compound	space group	system	theory	remark	result
Ga2Cu7Mn3Y6	No. 12	-	ML-DFT (r2SCAN)	-	predicted band gap 0.00 eV
GaNi2La3	No. 14	-	ML-DFT (r2SCAN)	-	plasma frequency 1.83 eV
Be3MoO6	P21/c	(10-1) surface, from the bulk band edges	ML-hybrid DFT (HSE06)	-	ionization energy 8.92 eV
Al0.5625Ga0.4375As0.8125P0.1875/Hg0.0625Mg0.9375S0.8125Te0.1875, (001) orientation, at the in-plane lattice constant of InP	-	-	ML-HSE06 with spin–orbit coupling	this method failed a lab check	electron barrier from the first layer into the second 0.05 eV